Read every value below as a machine-learned estimate of what the stated method would give, not as a calculation or measurement. Some random noise has been added.

Going by surrogate DFT (r2SCAN), the minimum segregation energy (interface minus semiconductor interior, at the most favourable site) for one chromium atom in an interstitial position at the buried interface of a-Zn0.7Zr0.3O1.3-covered Si(001) (remark: an idealized interface; a learned potential made the glass) should be 0.0 eV.
The short answer is that the surrogate DFT (r2SCAN) bulk-to-interface segregation energy for fluorine at an interstitial site at an interface site in the a-Ho0.7Si0.3O1.41N0.16/Ge(001) stack (remark: an idealized interface; a learned potential made the glass) is -2.65 eV.
Turning to the Mo/SiGe(001) interface with one bismuth atom in place of a host Si atom (remark: an idealized interface), the surrogate DFT (r2SCAN) segregation energy (best interface site versus semiconductor bulk, negative values favour pile-up) amounts to -1.6 eV.
Here the segregation energy for the NiB/Si(110) heterointerface hosting a single boron interstitial (remark: an idealized interface) is given by surrogate DFT (r2SCAN) as about -3.5 eV.
Entry for the iron interstitial at the HfGe (FeB type)/Si(110) interface (remark: an idealized interface): surrogate DFT (r2SCAN) segregation energy (minimum dopant energy over interface sites minus its energy within the semiconductor) = -2.59 eV.
Going by surrogate DFT (r2SCAN), the segregation energy (best interface site versus semiconductor bulk, negative values favour pile-up) for substitutional tellurium on the Si site in the interfacial region of Al/SiGe(001) (remark: an idealized interface) should be about -1.17 eV.
Based on surrogate DFT (r2SCAN), the minimum segregation energy (interface minus semiconductor interior, at the most favourable site) for phosphorus on the Si sublattice placed at the V3Ge-on-SiGe(110) interface (remark: an idealized interface) is estimated at about -1.7 eV.
Applied to V3B2 on Si(111) with one nitrogen atom in an interstitial position at the interface (remark: an idealized interface), surrogate DFT (r2SCAN) gives the interfacial segregation energy (energy at the preferred interface site, taking the semiconductor interior as zero) as about -2.5 eV.
